Predictions of a model fitted to DFT for possibly hypothetical materials

We ran ML-DFT (r2SCAN) on Nb3Mn on amorphous ZrO2 (remark: a learned potential made the glass; this method failed a lab check) and found that its effective work function is 3.91 eV.

When Ti2TlNiCl12 (C2/c) is calculated with ML-r2SCAN+rVV10, the formation energy is -1.51 eV per atom.

We ran ML-DFT (r2SCAN) on a-Ge25Zr5.7Ti2.7O66.7 (remark: a learned potential made the glass) and found that its static dielectric constant is 8.3.

We ran ML-DFT (r2SCAN) on the (010) surface of SrFeN3 (Cmcm) and found that its surface energy is 0.77 J/m².

We ran ML-r2SCAN+rVV10 on HoScCd6As6 (P-1) and found that its hole mass is 0.40 m_e.

We ran ML-r2SCAN+rVV10 on the Fm-3m Cu(111)/P3_221 SiO2(10-10) interface (remark: this method failed a lab check) and found that its work of separation is 2.05 J/m².

When Ce(111) on HfO2(101) (tetragonal zirconia structure) is calculated with ML-r2SCAN+rVV10 with HSE06 band edges, the electron barrier is 1.57 eV.

When the R-3 MgPdF6(0001)/Fm-3m PbS(100) interface is calculated with ML-r2SCAN+rVV10 (remark: this method failed a lab check), the work of separation is 1.22 J/m².

We ran an ML model of a dielectric-dependent hybrid + SOC on the β-Al1.5In0.5O3/β-Al1.5Ga0.5O3 heterojunction, coherently strained to (001)-oriented β-Ga2O3 (remark: this method failed a lab check) and found that its electron barrier from the first layer into the second is 0.44 eV.

We ran ML-r2SCAN+rVV10 on the I4_1md TaAs(001)/P2_1/c MoO2(10-1) interface (remark: this method failed a lab check) and found that its work of separation is 3.81 J/m².

When the Fm-3m MgS(100)/I-42m Cu2HgGeS4(001) interface is calculated with ML-r2SCAN+rVV10 (remark: this method failed a lab check), the work of separation is 0.55 J/m².

When InTaO4 (C2/c) is calculated with ML-DFT (r2SCAN), the static dielectric constant is 23.5.